Estimated by a model fitted to DFT

4H-SiC, Ru–vacancy pair moving on the Si sublattice, doubly negative by ML-predicted hybrid DFT (HSE06) -> migration barrier 3.76 eV
wurtzite BeO, interstitial Pt (Pt_i) diffusion, net charge 0 by ML-predicted DFT (r2SCAN) -> migration barrier 1.02 eV
ordered crystalline InGaZnO4, interstitial Ti (Ti_i) diffusion, singly positive by ML-predicted DFT (r2SCAN) -> migration barrier 0.94 eV
Si (Fd-3m), F migration by the vacancy mechanism, diamond-cubic, on Si's site, paired with a vacancy of Si, charge -1 by ML-estimated DFT (r2SCAN) -> migration barrier 2.04 eV
rhombohedral YOF, Zr–vacancy pair moving on the Y sublattice, doubly negative by ML-hybrid DFT (HSE06) -> migration barrier 3.09 eV
zinc blende ZnSe, interstitial Mo (Mo_i) diffusion, triply positive by estimated hybrid DFT (HSE06) -> migration barrier 1.41 eV
SnO2 (P42/mnm), Bi migration by the interstitial mechanism, rutile, charge +5 by estimated hybrid DFT (HSE06) -> migration barrier 1.78 eV
GeO2 (P42/mnm), Cu migration by the vacancy mechanism, rutile, on Ge's site, paired with a vacancy of Ge, charge -6 by ML-estimated hybrid DFT (HSE06) -> migration barrier 2.32 eV
tetragonal SnO, interstitial La (La_i) diffusion, triply positive by estimated DFT (r2SCAN) -> migration barrier 1.12 eV
rock salt TaC, La–vacancy pair moving on the Ta sublattice by estimated DFT (r2SCAN) -> migration barrier 5.39 eV
rock salt MgO, interstitial Mn (Mn_i) diffusion, singly positive by surrogate DFT (r2SCAN) -> migration barrier 0.66 eV
corundum Al2O3, interstitial P (P_i) diffusion, triply positive by estimated DFT (r2SCAN) -> migration barrier 2.84 eV